Estimates, from a fitted model

# ML-estimated thermal conductivity [W/m·K]; ML-estimated heat of formation [eV/at.]; ML-estimated Debye temperature θ_D [K]; ML-estimated mean atomic volume [Å³]
cubic Eu₀.₉₄Sm₀.₀₆Te [#225] is 1.9 -1.9 187 35.5
BeAl1.982Fe0.018O4 is 29 -3.4 1039 8.14
Rh₂CoAl₃Y₃S₁₃ is 1.6 -1.4 348 19.65
CsTl2I3 is 0.28 -1.0 94.8 43.5
Ti₀.₆₇Sn₀.₃₃S₀.₂₈Se₁.₇₂ is 2.0 -1.0 221 22.9
Zn₀.₆Mg₀.₄Se is 3.9 -1.1 260 23.9
CrSiNi3 is 6.0 -0.34 425 11.41
Ca₀.₅Sr₀.₅F₂ is 4.4 -4.2 420 14.88